- ScSi contact on β-Ga<sub>2</sub>O<sub>3</sub>(100): ML-r2SCAN specific interfacial energy -4.08 J m⁻²
- ScNi<sub>2</sub>Ga contact on β-Ga<sub>2</sub>O<sub>3</sub>(001): ML-r2SCAN specific interfacial energy -0.81 J m⁻²
- Zr<sub>5</sub>Ge<sub>3</sub> contact on GaN(000-1): ML-r2SCAN specific interfacial energy 0.81 J m⁻²
- Ti<sub>2</sub>AlC contact on InAlP<sub>2</sub>(001): ML-r2SCAN specific interfacial energy -0.16 J m⁻²